Surrogate-model predictions for possibly hypothetical materials (not calculations)

ML-r²SCAN with hybrid band edges run on amorphous Be0.9Mg0.1O/GaN (remark: a learned potential made the glass; this method failed a lab check) finished: electron tunneling barrier = 2.89 eV
ML-r²SCAN with hybrid band edges run on amorphous Ge1O1.71N0.19 on monolayer WSe2 (remark: a learned potential made the glass; this method failed a lab check) finished: electron tunneling barrier = -0.24 eV
ML-r²SCAN with hybrid band edges run on amorphous P2Ti2O9/4H-SiC (remark: a learned potential made the glass; this method failed a lab check) finished: electron tunneling barrier = 0.88 eV
ML-r²SCAN with hybrid band edges run on amorphous Nd0.6Ti0.4O1.46N0.16 on 4H-SiC (remark: a learned potential made the glass; this method failed a lab check; 4f levels left out) finished: electron tunneling barrier = -0.10 eV
ML-r²SCAN with hybrid band edges run on amorphous Zn0.9P0.1O1.15 on InP (remark: a learned potential made the glass; this method failed a lab check) finished: electron tunneling barrier = 0.63 eV
ML-r²SCAN with hybrid band edges run on amorphous Hf0.6Ti0.4O2/Ge (remark: a learned potential made the glass; this method failed a lab check) finished: electron tunneling barrier = 1.80 eV
ML-r²SCAN with hybrid band edges run on amorphous Y0.6Sr0.4O1.3/4H-SiC (remark: a learned potential made the glass; this method failed a lab check) finished: electron tunneling barrier = -0.33 eV
ML-r²SCAN with hybrid band edges run on amorphous Ge0.8La0.2O1.38N0.35/GaN (remark: a learned potential made the glass; this method failed a lab check) finished: electron tunneling barrier = 1.03 eV
ML-r²SCAN with hybrid band edges run on amorphous Ho2Si2O7/1L MoS2 (remark: a learned potential made the glass; this method failed a lab check; 4f levels left out) finished: electron tunneling barrier = 2.96 eV
ML-r²SCAN with hybrid band edges run on amorphous Ga0.5Si0.5O1.5N0.17/SiGe (remark: a learned potential made the glass; this method failed a lab check) finished: electron tunneling barrier = 1.27 eV
ML-r²SCAN with hybrid band edges run on amorphous Sc0.8Al0.2O1.29N0.14/4H-SiC (remark: a learned potential made the glass; this method failed a lab check) finished: electron tunneling barrier = 0.63 eV
ML-r²SCAN with hybrid band edges run on amorphous Nb0.9Nd0.1O2.4 on monolayer WSe2 (remark: a learned potential made the glass; this method failed a lab check; 4f levels left out) finished: electron tunneling barrier = -0.29 eV
ML-r²SCAN with hybrid band edges run on amorphous Ti0.9Er0.1O1.67N0.19 on GaN (remark: a learned potential made the glass; this method failed a lab check; 4f levels left out) finished: electron tunneling barrier = 0.45 eV
ML-r²SCAN with hybrid band edges run on amorphous Al0.5Ti0.5O1.07N0.46 on 4H-SiC (remark: a learned potential made the glass; this method failed a lab check) finished: electron tunneling barrier = -0.46 eV
ML-r²SCAN with hybrid band edges run on amorphous Ba2Rh2O5/4H-SiC (remark: a learned potential made the glass; this method failed a lab check) finished: electron tunneling barrier = 0.00 eV
ML-r²SCAN with hybrid band edges run on amorphous Ti2Ta2O9/Si3Ge (remark: a learned potential made the glass; this method failed a lab check) finished: electron tunneling barrier = 0.53 eV
ML-r²SCAN with hybrid band edges run on amorphous Be0.7Al0.3O1.15 on monolayer MoS2 (remark: a learned potential made the glass; this method failed a lab check) finished: electron tunneling barrier = 3.33 eV
ML-r²SCAN with hybrid band edges run on amorphous Y0.6P0.4O1.16N0.5/4H-SiC (remark: a learned potential made the glass; this method failed a lab check) finished: electron tunneling barrier = 1.42 eV
ML-r²SCAN with hybrid band edges run on amorphous Tm0.6Si0.4O1.7/GaN (remark: a learned potential made the glass; this method failed a lab check; 4f levels left out) finished: electron tunneling barrier = 2.56 eV
ML-r²SCAN with hybrid band edges run on amorphous Al0.8La0.2O1.5/1L MoS2 (remark: a learned potential made the glass; this method failed a lab check) finished: electron tunneling barrier = 2.84 eV
ML-r²SCAN with hybrid band edges run on amorphous Ta1O1.52N0.65 on monolayer MoTe2 (remark: a learned potential made the glass; this method failed a lab check) finished: electron tunneling barrier = 0.18 eV
ML-r²SCAN with hybrid band edges run on amorphous Al0.9Hf0.1O1.55 on GaAs (remark: a learned potential made the glass; this method failed a lab check) finished: electron tunneling barrier = 2.31 eV
ML-r²SCAN with hybrid band edges run on amorphous Hf0.7Nb0.3O1.84N0.2/GaN (remark: a learned potential made the glass; this method failed a lab check) finished: electron tunneling barrier = 0.95 eV
ML-r²SCAN with hybrid band edges run on amorphous Dy0.6Ga0.4O1.5 on GaN (remark: a learned potential made the glass; this method failed a lab check; 4f levels left out) finished: electron tunneling barrier = 1.05 eV
ML-r²SCAN with hybrid band edges run on amorphous Ge0.7Er0.3O1.85 on GaN (remark: a learned potential made the glass; this method failed a lab check; 4f levels left out) finished: electron tunneling barrier = 1.18 eV
ML-r²SCAN with hybrid band edges run on amorphous Y0.9Pr0.1O1.5/SiGe (remark: a learned potential made the glass; this method failed a lab check; 4f levels left out) finished: electron tunneling barrier = 1.93 eV
ML-r²SCAN with hybrid band edges run on amorphous La0.6Ta0.4O1.9/InP (remark: a learned potential made the glass; this method failed a lab check) finished: electron tunneling barrier = 2.54 eV
ML-r²SCAN with hybrid band edges run on amorphous Ga0.6Lu0.4O1.5/GaN (remark: a learned potential made the glass; this method failed a lab check) finished: electron tunneling barrier = 0.78 eV
ML-r²SCAN with hybrid band edges run on amorphous Ta0.9Hf0.1O2.45/4H-SiC (remark: a learned potential made the glass; this method failed a lab check) finished: electron tunneling barrier = 0.37 eV
ML-r²SCAN with hybrid band edges run on amorphous La0.7Ta0.3O1.8 on monolayer MoTe2 (remark: a learned potential made the glass; this method failed a lab check) finished: electron tunneling barrier = 2.82 eV
ML-r²SCAN with hybrid band edges run on amorphous Ti0.8B0.2O1.63N0.18/4H-SiC (remark: a learned potential made the glass; this method failed a lab check) finished: electron tunneling barrier = -0.40 eV
ML-r²SCAN with hybrid band edges run on amorphous Ca0.7La0.3O1.15/4H-SiC (remark: a learned potential made the glass; this method failed a lab check) finished: electron tunneling barrier = -0.49 eV